orthorhombic LuZr2Ti3PdTe2 (space group Amm2, orthorhombic) by ML-r²SCAN+rVV10 => E_f -0.68 eV/atom
tetragonal Y2MgTe7Se14 (space group P4/mmm, tetragonal), (113) face by ML-r²SCAN+D4 => vacuum work function 5.07 eV
monolayer PdSe2 on Ru(0001) by ML-r²SCAN+rVV10 with HSE06 band edges (remark: this method failed a lab check) => φ_Bn 1.07 eV
Ag2HfTe3 (space group C2/m) by ML-r²SCAN => effective mass of electrons 0.81 m0
Co2BeB2 (space group P4/mbm) by ML-r²SCAN => plasma energy 3.47 eV
Sb(0001) on Ta-ended Ta2AlC(0001) (211 MAX structure) by ML-r²SCAN+rVV10 (remark: this method failed a lab check) => work of separation W_sep 2.11 J/m^2
C2/m BiS2(10-1) on P4/nmm Ba2OTe(001) by ML-r²SCAN+rVV10 with HSE06 band edges => valence-band offset (BiS2 minus Ba2OTe) -0.26 eV
amorphous As30Sb7S63 by ML-r²SCAN+D3 (remark: a learned potential made the glass) => estimated band gap (tail states excluded) 2.01 eV